Approximate values: calculated results with some random noise added.

The predicted impurity-vacancy binding energy (positive for attraction) for vacancy-mediated vanadium diffusion on the iridium sublattice in fcc iridium, using approximate r2SCAN meta-GGA, is -0.23 eV.
[approximate r2SCAN meta-GGA] The impurity-vacancy binding energy (positive for attraction) for Al migration by the vacancy mechanism in Pt (Fm-3m, fcc, on Pt's site, paired with a vacancy of Pt) is about 0.0 eV.
The approximate r2SCAN meta-GGA result for the impurity-vacancy binding energy (positive for attraction) of Al migration by the vacancy mechanism in Ru (P63/mmc, hcp, on Ru's site, paired with a vacancy of Ru) is 0.23 eV.
The approximate r2SCAN meta-GGA value of the impurity-vacancy binding energy (positive for attraction) for vacancy-mediated gold diffusion on the tungsten sublattice in bcc tungsten is about 0.89 eV.
For the impurity-vacancy binding energy (positive for attraction) of Al migration by the vacancy mechanism in Cu (Fm-3m, fcc, on Cu's site, paired with a vacancy of Cu), approximate r2SCAN meta-GGA yields about 0.13 eV.
Within approximate r2SCAN meta-GGA, the impurity-vacancy binding energy (positive for attraction) for vacancy-mediated silicon diffusion on the ruthenium sublattice in hcp ruthenium metal comes to 0.35 eV.
We consider Ti migration by the vacancy mechanism in Au (Fm-3m, fcc, on Au's site, paired with a vacancy of Au), for which the approximate r2SCAN meta-GGA impurity-vacancy binding energy (positive for attraction) is 0.1 eV.
Within the approximate r2SCAN meta-GGA approximation, the impurity-vacancy binding energy (positive for attraction) for vacancy-mediated silver diffusion on the nickel sublattice in fcc nickel takes the value 0.3 eV.
At the approximate r2SCAN meta-GGA level, the impurity-vacancy binding energy (positive for attraction) for vacancy-mediated manganese diffusion on the platinum sublattice in fcc platinum (remark: In r2SCAN the guest polarises the host, so that the supercell has 16 Bohr magnetons at the lowest form, and 8 at the saddle) is about 0.0 eV.
The value we adopt for the approximate r2SCAN meta-GGA impurity-vacancy binding energy (positive for attraction) of vacancy-mediated tantalum diffusion on the titanium sublattice in hcp titanium is about 0.0 eV.
For Al migration by the vacancy mechanism in Ni (Fm-3m, fcc, on Ni's site, paired with a vacancy of Ni), the approximate r2SCAN meta-GGA impurity-vacancy binding energy (positive for attraction) is about 0.0 eV.
In this work, the impurity-vacancy binding energy (positive for attraction) for Ag migration by the vacancy mechanism in Ir (Fm-3m, fcc, on Ir's site, paired with a vacancy of Ir) at the approximate r2SCAN meta-GGA level is 0.2 eV.
Note that the approximate r2SCAN meta-GGA impurity-vacancy binding energy (positive for attraction) for vacancy-mediated zirconium diffusion on the tungsten sublattice in bcc tungsten is 0.24 eV.
The predicted impurity-vacancy binding energy (positive for attraction) for vacancy-mediated vanadium diffusion on the iridium sublattice in fcc iridium, using approximate r2SCAN meta-GGA, is about -0.27 eV.
For the impurity-vacancy binding energy (positive for attraction) of vacancy-mediated chromium diffusion on the rhodium sublattice in fcc rhodium metal, approximate r2SCAN meta-GGA yields -0.06 eV.
Entry for vacancy-mediated tantalum diffusion on the nickel sublattice in fcc nickel: approximate r2SCAN meta-GGA impurity-vacancy binding energy (positive for attraction) = 0.2 eV.
